Machine-learning estimates, not calculations

compound & symmetry & system & functional & remark & result \\
\hline
zinc blende SiGe & F$\bar{4}$3m & Sb$_{Ge}$–N$_{Ge}$ center, ordered alloy & estimated HSE06 hybrid DFT & - & pairing energy for neutral defects (energy cost of separating the pair) 1.07 eV \\
HfSiO4 & I41/amd & Ti on Si's site next to interstitial Na & ML-estimated HSE06 hybrid DFT & - & pairing energy for Ti$_{Si}^{0}$ + Na$_{i}^{1+}$ ⇌ (Ti$_{Si}$–Na$_{i}$)$^{1+}$ (energy cost of separating the pair) 0.2 eV \\
Al2O3 & C2/m & Se migration by the vacancy mechanism, θ-phase, on O's site, paired with a vacancy of O, charge 0 & surrogate r2SCAN meta-GGA & - & migration barrier 4.31 eV \\
elemental silicon & - & P$_{Si}$–C$_{Si}$ center & ML-estimated HSE06 hybrid DFT & - & pairing energy for C$_{Si}^{0}$ + P$_{Si}^{1+}$ ⇌ (C$_{Si}$–P$_{Si}$)$^{1+}$ (energy cost of separating the pair) -0.57 eV \\
alpha-quartz SiO2 & P3221 & F on O's site next to Sr on Si's site & ML-estimated HSE06 hybrid DFT & - & pairing energy for F$_{O}^{1+}$ + Sr$_{Si}^{1+}$ ⇌ (F$_{O}$–Sr$_{Si}$)$^{2+}$ (energy cost of separating the pair) 1.67 eV \\
hexagonal lanthanum sesquioxide & P$\bar{3}$m1 & P$_{O}$–Ag$_{La}$ center & ML-predicted HSE06 hybrid DFT & - & pairing energy for Fermi level at the conduction band minimum (energy cost of separating the pair) 0.66 eV \\
cubic calcium difluoride & Fm$\bar{3}$m & Na$_{Ca}$–N$_{F}$ center & ML-estimated HSE06 hybrid DFT & - & pairing energy for N$_{F}^{0}$ + Na$_{Ca}^{1-}$ ⇌ (N$_{F}$–Na$_{Ca}$)$^{1-}$ (energy cost of separating the pair) 0.24 eV \\
gallium mononitride & - & P$_{N}$–Ga$_{N}$ center & ML-estimated HSE06 hybrid DFT & - & pairing energy for Ga$_{N}^{2-}$ + P$_{N}^{0}$ ⇌ (Ga$_{N}$–P$_{N}$)$^{2-}$ (energy cost of separating the pair) 0.18 eV \\
monoclinic indium gallium zinc oxide & P2/m & Na$_{Zn}$–Mn$_{Ga}$ center, ordered alloy & ML-HSE06 hybrid DFT & - & pairing energy for neutral defects (energy cost of separating the pair) 1.27 eV \\
wurtzite AlN & P63mc & C on Al's site next to Fe on Al's site & ML-HSE06 hybrid DFT & shallow levels aren't counted & charge-state transition level (2−/3−) referenced to the VBM 5.34 eV \\
gallium(III) antimonide & - & diffusion of interstitial titanium, charge state +2 & estimated r2SCAN meta-GGA & - & migration barrier 1.25 eV \\
Cu2O & Pn-3m & Ta on Cu's site next to interstitial K & ML-predicted HSE06 hybrid DFT & - & pairing energy for Ta$_{Cu}^{1+}$ + K$_{i}^{1+}$ ⇌ (Ta$_{Cu}$–K$_{i}$)$^{2+}$ (energy cost of separating the pair) -0.42 eV \\
orthorhombic disilicon dinitride oxide & Cmc2$_{1}$ & diffusion of interstitial zirconium, charge state 0 & ML-predicted r2SCAN meta-GGA & - & migration barrier 0.93 eV \\
cubic zinc monosulfide & - & Sr$_{Zn}$–As$_{S}$ center & surrogate HSE06 hybrid DFT & shallow levels aren't counted & charge-state transition level (1+/0) referenced to the VBM 0.63 eV \\
4H-carborundum & P6$_{3}$mc & Hf$_{C}$–Be$_{Si}$ center & ML-predicted HSE06 hybrid DFT & - & pairing energy for Fermi level at the conduction band minimum (energy cost of separating the pair) 1.01 eV \\
alpha-SnO & P4/nmm & Na on Sn's site next to interstitial Cr & ML-HSE06 hybrid DFT & - & pairing energy for Na$_{Sn}^{1-}$ + Cr$_{i}^{3+}$ ⇌ (Na$_{Sn}$–Cr$_{i}$)$^{2+}$ (energy cost of separating the pair) 1.17 eV \\
germanium & - & silver–vacancy pair moving on the germanium sublattice, charge state +1 & ML-predicted r2SCAN meta-GGA & - & migration barrier 0.98 eV \\
gallium monoarsenide & - & Ge$_{Ga}$–Ge$_{Ga}$ center & ML-estimated HSE06 hybrid DFT & - & pairing energy for neutral defects (energy cost of separating the pair) -0.29 eV \\
2H-MoS2 & P63/mmc & Ga on Mo's site next to Nb on Mo's site & ML-predicted HSE06 hybrid DFT & shallow levels aren't counted & charge-state transition level (0/1−) referenced to the VBM 0.11 eV \\
β-Si3N4 & P63/m & B on Si's site next to Sn on Si's site & ML-estimated HSE06 hybrid DFT & shallow levels aren't counted & charge-state transition level (1−/3−) referenced to the VBM 4.69 eV \\
quartz-type germanium(IV) oxide & - & Ge$_{O}$–C$_{Ge}$ center & surrogate HSE06 hybrid DFT & - & pairing energy for C$_{Ge}^{0}$ + Ge$_{O}^{1+}$ ⇌ (C$_{Ge}$–Ge$_{O}$)$^{1+}$ (energy cost of separating the pair) 2.62 eV \\
zinc monoxide & - & Re$_{Zn}$–Ge$_{Zn}$ center & surrogate HSE06 hybrid DFT & shallow levels aren't counted & charge-state transition level (5+/4+) referenced to the VBM 0.57 eV \\
indium monophosphide & - & V$_{P}$–Cl$_{P}$ center & ML-HSE06 hybrid DFT & shallow levels aren't counted & charge-state transition level (3+/1+) referenced to the VBM 0.49 eV \\
monoclinic hafnium(IV) oxide & P2$_{1}$/c & N$_{i}$–As$_{O}$ center & surrogate HSE06 hybrid DFT & - & pairing energy for As$_{O}^{5+}$ + N$_{i}^{3+}$ ⇌ (As$_{O}$–N$_{i}$)$^{8+}$ (energy cost of separating the pair) -1.57 eV \\
cubic scandium sesquioxide & Ia$\bar{3}$ & V$_{O}$–As$_{Sc}$ center & ML-predicted HSE06 hybrid DFT & - & pairing energy for As$_{Sc}^{2-}$ + V$_{O}^{1+}$ ⇌ (As$_{Sc}$–V$_{O}$)$^{1-}$ (energy cost of separating the pair) 2.12 eV \\
zinc blende boron monoarsenide & F$\bar{4}$3m & diffusion of interstitial zirconium, charge state 0 & estimated r2SCAN meta-GGA & - & migration barrier 2.67 eV \\
bromellite (beryllium monoxide) & - & F$_{O}$–C$_{Be}$ center & ML-predicted HSE06 hybrid DFT & - & pairing energy for neutral defects (energy cost of separating the pair) 2.9 eV \\
BN & F-43m & Se on N's site next to Zr on B's site & surrogate HSE06 hybrid DFT & shallow levels aren't counted & charge-state transition level (1+/0) referenced to the VBM 3.81 eV \\
2H-WS2 & P63/mmc & Al on W's site next to Sr on W's site & ML-HSE06 hybrid DFT & shallow levels aren't counted & charge-state transition level (0/1−) under the CBM 1.36 eV \\
monoclinic zirconium(IV) oxide & P2$_{1}$/c & Cr$_{i}$–W$_{Zr}$ center & surrogate HSE06 hybrid DFT & - & pairing energy for W$_{Zr}^{0}$ + Cr$_{i}^{1+}$ ⇌ (W$_{Zr}$–Cr$_{i}$)$^{1+}$ (energy cost of separating the pair) 0.59 eV \\
bixbyite diindium trioxide & - & Mn$_{i}$–B$_{In}$ center & ML-predicted HSE06 hybrid DFT & - & pairing energy for Fermi level at the conduction band minimum (energy cost of separating the pair) 1.13 eV \\
zircon (ZrSiO$_{4}$) & - & Na$_{i}$–Ca$_{Zr}$ center & surrogate HSE06 hybrid DFT & shallow levels aren't counted & charge-state transition level (1+/1−) referenced to the VBM 0.62 eV \\